Estimates from a network trained on simulations for known or invented materials (not calculations).

Calculations on RbVCl3 in P63/mmc, No. 194 with ML-r2SCAN+U+rVV10 and HSE06 yield a static permittivity of 6.7.
With ML-DFT-HSE06, we obtain for AgCdGeNbO6 in R3, No. 146 a static permittivity of 27.0.
With ML-DFT-r2SCAN, we obtain for Cd3ZnSe4 in I-42m, No. 121 a static permittivity of 10.1.
With ML-r2SCAN+U and HSE06, we obtain for Sr3CrCo2F14 in P-1, No. 2 a static permittivity of 7.9.
With ML-r2SCAN, with HSE06's ε∞, we obtain for Zn2SrIrO6 in C2/m, No. 12 a static permittivity of 18.7.
Calculations on Mg3WN4 in Pnma with ML-DFT-r2SCAN yield a static permittivity of 8.6.
Calculations on Li4Co3Fe3Sb2O16 in P1, No. 1 with ML-r2SCAN+U, with HSE06's ε∞ yield a static permittivity of 13.5.
With ML-DFT-r2SCAN, we obtain for YSbO4 in P21/c a static permittivity of 14.7.
Calculations on BiTaSF6 in Aem2, No. 39 with ML-r2SCANh yield a static permittivity of 16.2.
Calculations on M-holmium tantalate with ML-r2SCAN+U and HSE06 yield a static permittivity of 17.9.
With ML-r2SCAN+U and HSE06, we obtain for Cu2FeAlO5 in Cc, No. 9 a static permittivity of 12.1.
Calculations on Cs2Mg3H8 in C2/m, No. 12 with ML-DFT-r2SCAN yield a static permittivity of 7.5.
Calculations on SrBaDy4O8 in Pmc21, No. 26 with ML-PBE0 yield a static permittivity of 20.3.
Calculations on Ca2SnF8 in C2/m, No. 12 with ML-PBEsol+U yield a static permittivity of 6.53.
With ML-r2SCAN+U and HSE06, we obtain for sodium cuprate(III) (NaCuO2) in P-31c, No. 163 a static permittivity of 8.0.
With ML-r2SCANh, we obtain for Ag2Se2O7 in P4/mmm, No. 123 a static permittivity of 8.5.